Estimated by a model fitted to DFT

{"formula": "α-quartz SiO2", "sg": "P3221", "case": "Re on Si's site next to S on O's site", "xc": "ML-HSE06", "remark": "shallow levels aren't counted", "(+2/+1) defect level above the top of the valence band [eV]": 1.86}
{"formula": "diamond cubic Si", "sg": "Fd-3m", "case": "interstitial Cl next to interstitial Co", "xc": "estimated HSE06", "remark": "shallow levels aren't counted", "(+1/0) defect level above the top of the valence band [eV]": 0.67}
{"formula": "sinoite (Si₂N₂O)", "case": "(O_N–B_Si) defect complex", "xc": "surrogate HSE06", "remark": "shallow levels aren't counted", "(0/-2) defect level above the top of the valence band [eV]": 6}
{"formula": "HfZrO4", "sg": "Pc", "case": "Ca on Hf's site next to Zn on Zr's site, an ordered alloy", "xc": "ML-estimated HSE06", "remark": "shallow levels aren't counted", "(-1/-2) defect level above the top of the valence band [eV]": 1.42}
{"formula": "α-Al₂O₃", "sg": "R3̄c", "case": "(Li_Al–Ga_Al) defect complex", "xc": "ML-HSE06", "remark": "shallow levels aren't counted", "(+1/0) defect level above the top of the valence band [eV]": 0.76}
{"formula": "beta-Ga₂O₃", "sg": "C2/m", "case": "(Na_Ga–Cl_O) defect complex", "xc": "surrogate HSE06", "remark": "shallow levels aren't counted", "(0/-1) defect level above the top of the valence band [eV]": 1.08}
{"formula": "MgO", "sg": "Fm3̄m", "case": "(Fe_Mg–Cl_O) defect complex", "xc": "estimated HSE06", "remark": "shallow levels aren't counted", "(+1/0) defect level above the top of the valence band [eV]": 5.31}
{"formula": "InGaZnO4", "sg": "P2/m", "case": "Al on Ga's site next to Y on Ga's site, an ordered alloy", "xc": "surrogate HSE06", "remark": "shallow levels aren't counted", "(+1/0) defect level above the top of the valence band [eV]": 0.11}
{"formula": "wurtzite GaN", "sg": "P6₃mc", "case": "(Nᵢ–Mo_Ga) defect complex", "xc": "ML-estimated HSE06", "remark": "shallow levels aren't counted", "(+3/+2) defect level above the top of the valence band [eV]": 0.34}
{"formula": "tetragonal SnO", "case": "(Cl_O–Cd_Sn) defect complex", "xc": "surrogate HSE06", "remark": "shallow levels aren't counted", "(+1/-1) defect level above the top of the valence band [eV]": 0.15}
{"formula": "monoclinic ZrO2", "sg": "P21/c", "case": "Ag on Zr's site next to interstitial vanadium (V, which isn't a vacancy)", "xc": "ML-HSE06", "remark": "shallow levels aren't counted", "(+1/0) defect level above the top of the valence band [eV]": 1.19}
{"formula": "wurtzite ZnO", "sg": "P6₃mc", "case": "(Nᵢ–Sc_Zn) defect complex", "xc": "estimated HSE06", "remark": "shallow levels aren't counted", "(+1/0) defect level above the top of the valence band [eV]": 1.02}
{"formula": "hexagonal La₂O₃", "sg": "P3̄m1", "case": "(V_La–S_O) defect complex", "xc": "surrogate HSE06", "remark": "shallow levels aren't counted", "(-1/-3) defect level above the top of the valence band [eV]": 2.79}
{"formula": "molybdenite (MoS₂)", "sg": "P6₃/mmc", "case": "(Si_Mo–P_Mo) defect complex", "xc": "estimated HSE06", "remark": "shallow levels aren't counted", "(0/-1) defect level above the top of the valence band [eV]": 0.24}
{"formula": "4H-SiC", "sg": "P63mc", "case": "B on C's site next to Zr on C's site", "xc": "estimated HSE06", "remark": "shallow levels aren't counted", "(+2/+1) defect level above the top of the valence band [eV]": 0.48}
{"formula": "α-Ge", "case": "interstitial vanadium atom complexed with a substitutional phosphorus atom", "xc": "surrogate HSE06", "remark": "shallow levels aren't counted", "(+1/0) defect level above the top of the valence band [eV]": 0.55}
{"formula": "β-Si₃N₄", "sg": "P6₃/m", "case": "(Naᵢ–V_N) defect complex", "xc": "surrogate HSE06", "remark": "shallow levels aren't counted", "(0/-1) defect level above the top of the valence band [eV]": 3.92}
{"formula": "ZrSiO₄", "sg": "I4₁/amd", "case": "(W_Si–Si_O) defect complex", "xc": "ML-predicted HSE06", "remark": "shallow levels aren't counted", "(-2/-3) defect level above the top of the valence band [eV]": 6.33}
{"formula": "bixbyite In₂O₃", "sg": "Ia3̄", "case": "(Se_O–Be_In) defect complex", "xc": "ML-HSE06", "remark": "shallow levels aren't counted", "(+3/+1) defect level above the top of the valence band [eV]": 1.42}
{"formula": "monoclinic HfO2", "sg": "P21/c", "case": "N on O's site next to a vacancy of O", "xc": "ML-HSE06", "remark": "shallow levels aren't counted", "(+4/+1) defect level above the top of the valence band [eV]": 1.31}
{"formula": "wurtzite AlN", "sg": "P63mc", "case": "Cl on N's site next to a vacancy of N", "xc": "ML-estimated HSE06", "remark": "shallow levels aren't counted", "(+1/0) defect level above the top of the valence band [eV]": 4.28}
{"formula": "C", "sg": "Fd3̄m", "case": "(Nᵢ–V_C) defect complex", "xc": "ML-predicted HSE06", "remark": "shallow levels aren't counted", "(0/-1) defect level above the top of the valence band [eV]": 2.64}
{"formula": "zinc-blende GaAs", "sg": "F-43m", "case": "As on Ga's site next to Sn on Ga's site", "xc": "ML-predicted HSE06", "remark": "shallow levels aren't counted", "(+2/+1) defect level above the top of the valence band [eV]": 0.49}
{"formula": "cubic Y₂O₃", "case": "(W_Y–Sc_Y) defect complex", "xc": "estimated HSE06", "remark": "shallow levels aren't counted", "(+2/+1) defect level above the top of the valence band [eV]": 3.01}